{"formula": "bilayer SrHI", "xc": "ML-r2SCAN+rVV10", "remark": "this method failed a lab check", "work of separation [J/m²]": 0.251}
{"formula": "Al2GeSiTe6", "sg": "Cm, No. 8", "xc": "ML-DFT-r2SCAN", "electronic permittivity by r2SCAN": 9.2}
{"formula": "largely disordered Lu3Nb on top of amorphous hafnium oxide", "xc": "ML-DFT-r2SCAN", "remark": "a learned potential made the glass", "unrelaxed work of separation [J/m²]": 4.56}
{"formula": "KNO3", "sg": "Cm, No. 8", "xc": "ML-DFT-r2SCAN", "predicted band gap [eV]": 3.70}
{"formula": "Gd3MnAlS7", "sg": "P6_3, No. 173", "case": "(21-30) facet", "xc": "ML-DFT-r2SCAN", "surface energy [J/m²]": 0.81}
{"formula": "CsAcCdSe3", "sg": "Cmcm", "xc": "ML-DFT-r2SCAN", "shear modulus [GPa]": 11.6}
{"formula": "63.3ZnO–13Ga2O3–23.7WO3 glass (mol%)", "xc": "ML-r2SCAN+rVV10", "remark": "a learned potential made the glass", "Young's modulus [GPa]": 69}
{"formula": "AlNbMoO6", "sg": "C2/m", "xc": "ML-r2SCAN+rVV10", "mean electron effective mass [electron masses]": 2.51}
{"formula": "CaLa3Ti2Ag3As6", "sg": "R3, No. 146", "case": "neutral La vacancy defect, La-rich", "xc": "ML-DFT-r2SCAN", "formation energy [eV]": 4.14}
{"formula": "Ca2Mg2ReNi4O12", "sg": "P-31m, No. 162", "xc": "ML-DFT-r2SCAN", "remark": "without LO-TO splitting", "highest zone-center phonon frequency [cm⁻¹]": 715}
{"formula": "amorphous Zn46Zr29Mo25 oxide", "xc": "ML-r2SCAN+rVV10", "remark": "a learned potential made the glass", "density [g/cm³]": 5.63}
{"formula": "As28Te28Se44 glass", "xc": "ML-r2SCAN+D3", "remark": "a learned potential made the glass", "predicted gap without tail states [eV]": 1.30}
{"formula": "HfGa3", "sg": "I4/mmm, No. 139", "case": "Ga_Hf + Hf_Ga antisite pair, charge: 0", "xc": "ML-DFT-r2SCAN", "energy to exchange two nearby atoms [eV]": 2.62}
{"formula": "71SiO2–23ZrO2–6WO3 glass (mol%)", "xc": "ML-r2SCAN+rVV10", "remark": "a learned potential made the glass", "Young's modulus [GPa]": 65}
{"formula": "CsRbGa3Cu3", "sg": "P4/mmm, No. 123", "xc": "ML-DFT-r2SCAN", "predicted band gap [eV]": 0.00}
{"formula": "Pm-3m SrTl(111) on R-3c InF3(01-12)", "xc": "ML-r2SCAN+rVV10", "remark": "this method failed a lab check", "work of separation [J/m²]": 2.29}
{"formula": "Mg2ZnBTe3S", "sg": "P4mm, No. 99", "case": "(110) facet, from the bulk band edges", "xc": "ML-DFT-HSE06", "ionization potential [eV]": 5.33}
{"formula": "Hf3Si4C2", "sg": "P-3m1, No. 164", "xc": "ML-DFT-r2SCAN", "shear modulus [GPa]": 103}
{"formula": "SrMn2BiW2O11", "sg": "P2_1/c, No. 14", "xc": "ML-HSE06, on the structure from r2SCAN+U", "electronic permittivity": 4.95}
{"formula": "scandium(0001)/lanthanum scandate (100) interface", "xc": "ML-r2SCAN+rVV10 with HSE06 band edges", "electron barrier [eV]": 1.14}
{"formula": "Y3Si5/c-BN(110) metal-semiconductor junction", "xc": "ML-DFT-r2SCAN", "interface energy [J/m²]": 2.80}
{"formula": "Sr6Lu16Zn3Se3O40", "sg": "C2/m, No. 12", "xc": "ML-DFT-HSE06", "electronic permittivity": 3.78}
{"formula": "monolayer WSe2 on Pt(110)", "xc": "ML-r2SCAN+rVV10", "unrelaxed work of separation [J/m²]": 1.38}
{"formula": "Ba2CaTeO6", "sg": "P2_1/c, No. 14", "case": "Ba vacancy hopping, ion charge: 2, path: the easiest", "xc": "ML-r2SCAN on a learned potential's paths", "migration barrier [eV]": 2.44}
{"formula": "CdTe0.1875Se0.8125/MgTe0.6875S0.3125 on a (110) AlAs0.1875Sb0.8125 substrate", "xc": "ML-HSE06 with spin–orbit coupling", "remark": "this method failed a lab check", "hole barrier from the first layer into the second [eV]": 0.21}
{"formula": "PbSe2", "sg": "Pa-3", "case": "F on Se's site, in the growth that favours it most", "xc": "ML-r2SCAN+rVV10 with HSE06 band edges", "remark": "further charges may be stable", "formation energy with Fermi level in mid gap [eV]": -0.13}
{"formula": "ITb4Ni", "sg": "Cmc2_1, No. 36", "case": "(001) facet", "xc": "ML-DFT-r2SCAN", "surface energy [J/m²]": 0.68}
{"formula": "CaBi2O4", "sg": "Cmcm, No. 63", "xc": "ML-PBE0", "static dielectric constant": 72}
{"formula": "Ti6MnBi2", "sg": "P-62m, No. 189", "xc": "ML-DFT-r2SCAN", "shear modulus [GPa]": 50}
{"formula": "C2Au5Al", "sg": "Pbam, No. 55", "case": "(201) facet", "xc": "ML-DFT-r2SCAN", "surface energy [J/m²]": 0.75}
{"formula": "Na2ZnMo2S8", "sg": "R3, No. 146", "xc": "ML-DFT-r2SCAN", "formation energy [eV per atom]": -0.81}
{"formula": "RbAlCl4", "sg": "P21/c", "xc": "ML-DFT-r2SCAN", "bulk modulus [GPa]": 9.6}